These calculated values have been blurred a little, so none is exact.

Based on approximate DFT (r2SCAN), the (-/2-) double acceptor level above the valence band for a defect pair of a substitutional Zr impurity at the Al site and the Al vacancy in AlN (aluminium nitride) is estimated at about 2.06 eV.
Checked the approximate DFT (r2SCAN) (3+/+) transition level above the valence band for a defect pair of a substitutional C impurity at the O site and a substitutional Zr impurity at the Hf site in baddeleyite-type hafnium dioxide and got about 1.92 eV.
Going by approximate PBE0, the (0/2-) transition level above the valence band for a defect pair of a substitutional La impurity at the Zr site and a substitutional Sc impurity at the Hf site in ordered Hf₀.₅Zr₀.₅O₂ (No. 7, ordered alloy) should be 0.91 eV.
With the approximate PBE0 functional, the (0/-) acceptor level above the valence band for a defect pair of a substitutional La impurity at the Hf site and a substitutional La impurity at the Hf site in zircon-type hafnium(IV) silicate works out to about 0.65 eV.
For a defect pair of a substitutional Ge impurity at the Y site and a substitutional Ge impurity at the Y site in cubic yttrium(III) oxide (No. 206) (remark: some electrons of Ge_Y–Ge_Y(-4) may be the host's own; the host may rearrange around Ge_Y–Ge_Y(-4)), the (2-/4-) transition level above the valence band at the approximate PBE0 level of theory is about 6.06 eV.
At the approximate PBE0 level, the (2+/+) double donor level above the valence band for La on Zr's site next to Si on Zr's site in monoclinic ZrO2 (P21/c) (remark: the host may rearrange around La_Zr–Si_Zr(+1); the host may rearrange around La_Zr–Si_Zr(+2)) is 0.09 eV.
The approximate hybrid DFT (HSE06) result for the (-/2-) double acceptor level above the valence band of a defect pair of a substitutional F impurity at the O site and a substitutional Hf impurity at the Al site in theta-aluminium oxide is about 6.12 eV.
